Surrogate-model predictions

TiSi₂(021) [Cmcm]/hexagonal AuSn(0001) junction by ML-r2SCAN+rVV10 -> work of separation 2.47 J/m²
P63/mmc Be(0001) on Fm-3m KCl(110) by ML-r2SCAN+rVV10 (remark: this method failed a lab check: work of separation) -> work of separation 0.33 J/m²
tetragonal Ba₄Sb₂O(001)/hexagonal GaN(101̄0) junction by ML-r2SCAN+rVV10 -> work of separation 1.5 J/m²
cubic La(100)/tetragonal Mo₂B(211) junction by ML-r2SCAN+rVV10 -> work of separation 3.16 J/m²
AlB2-type YSi₂(101̄1)/CdSb-type ZnAs(010) junction by ML-r2SCAN+rVV10 (remark: this method failed a lab check: work of separation) -> work of separation 1.14 J/m²
fcc Co(100)/bcc V(100) junction by ML-r2SCAN+rVV10 -> work of separation 4.54 J/m²
tetragonal Mn₃Ga(001)/ε-GaSe(0001) junction by ML-r2SCAN+rVV10 (remark: this method failed a lab check: work of separation) -> work of separation 0.94 J/m²
rock-salt LaBi(100)/tetragonal PrOBr(001) junction by ML-r2SCAN+rVV10 (remark: this method failed a lab check: work of separation) -> work of separation 0.29 J/m²
P4mm BaTiO3(110) on Fm-3m K2Te(110) by ML-r2SCAN+rVV10 -> work of separation 0.73 J/m²
Fm-3m Pt(111) on Fm-3m TaN(100) by ML-r2SCAN+rVV10 -> work of separation 4.25 J/m²
orthorhombic TlAgTe(100)/hexagonal MoTe₂(0001) junction by ML-r2SCAN+rVV10 -> work of separation 0.31 J/m²
tetragonal MoO₂(001)/cubic Ca₃BiN(100) junction by ML-r2SCAN+rVV10 (remark: this method failed a lab check: work of separation) -> work of separation 2.13 J/m²
B2 TbMg(100)/cubic NbRuSb(100) junction by ML-r2SCAN+rVV10 (remark: this method failed a lab check: work of separation) -> work of separation 2.8 J/m²
bcc K(110)/cubic BaF₂(110) junction by ML-r2SCAN+rVV10 (remark: this method failed a lab check: work of separation) -> work of separation 0.33 J/m²
hexagonal YGa₂(101̄1)/orthorhombic KCuO₂(010) junction by ML-r2SCAN+rVV10 (remark: this method failed a lab check: work of separation) -> work of separation 0.43 J/m²
TaN(101̄0) [P6̄m2]/ilmenite-type CaSnO₃(011̄2) junction by ML-r2SCAN+rVV10 (remark: this method failed a lab check: work of separation) -> work of separation 1.56 J/m²
monoclinic In₆S₇(001)/monoclinic Sb₂AsS₂(201̄) junction by ML-r2SCAN+rVV10 -> work of separation 0.28 J/m²
P63/mmc Ti3Al(10-10) on Pnma SrZnO2(001) by ML-r2SCAN+rVV10 (remark: this method failed a lab check: work of separation) -> work of separation 3.4 J/m²
C2 Ni5Ge3(100) on I4/mmm MoSi2(001) by ML-r2SCAN+rVV10 -> work of separation 3.94 J/m²
TiSi₂(021) [Cmcm]/trigonal HfTe₂(0001) junction by ML-r2SCAN+rVV10 -> work of separation 0.41 J/m²
hexagonal MnAs(101̄0)/ZrSi2-type HfGe₂(001) junction by ML-r2SCAN+rVV10 -> work of separation 1.48 J/m²
tetragonal MnF₂(100)/orthorhombic KAuO₂(010) junction by ML-r2SCAN+rVV10 -> work of separation 0.25 J/m²
tetragonal Ni₃P(101)/orthorhombic Si₂N₂O(010) junction by ML-r2SCAN+rVV10 (remark: this method failed a lab check: work of separation) -> work of separation 2.02 J/m²
TiSi₂(010) [Cmcm]/tetragonal Cr₅B₃(001) junction by ML-r2SCAN+rVV10 -> work of separation 5.9 J/m²